Estimated by a model fitted to DFT

With ML-estimated HSE06, we obtain for the Si_Hf substitutional defect in the first coordination shell of an extra Mn atom between lattice sites in monoclinic HfO2 (remark: shallow levels aren't counted) a thermodynamic charge transition level (+2/+1) from the valence band of 2.75 eV.

Calculations on a Cu interstitial beside interstitial Be in α-Al2O3 with ML-predicted HSE06 (remark: shallow levels aren't counted) yield a thermodynamic +5/+4 level above the valence band of 0.27 eV.

Calculations on a complex of a F interstitial and a vanadium interstitial in Si with surrogate DFT-HSE06 (remark: shallow levels aren't counted) yield a transition level above valence band (+1/0) of 0.67 eV.

Calculations on I on C's site next to In on Si's site in 4H-SiC in P63mc with ML-predicted HSE06 (remark: shallow levels aren't counted) yield a ε(+2/+1) referenced to the valence band edge of 2.27 eV.

With ML-HSE06, we obtain for the first-neighbour pair formed by substitutional C on the Hf site and substitutional Sn on the Hf site in hafnon (HfSiO4) (remark: shallow levels aren't counted) a transition level above valence band (+1/0) of 0.74 eV.

With ML-estimated HSE06, we obtain for a vacant C site next to a N_i interstitial in diamond (C) (remark: shallow levels aren't counted) a location of ε(+1/0) above the valence band edge of 1.21 eV.

With ML-estimated HSE06, we obtain for a single Al atom replacing Zr immediately neighbouring substitutional Sb on the Zr site in HfZrO4 in Pc (an ordered alloy) (remark: shallow levels aren't counted) a +2/+1 thermodynamic level (from VBM) of 0.45 eV.

With estimated HSE06, we obtain for the Mg_Si-Li_i complex in sinoite (Si2N2O) (remark: shallow levels aren't counted) a transition level for +1/0 relative to the VBM of 0.59 eV.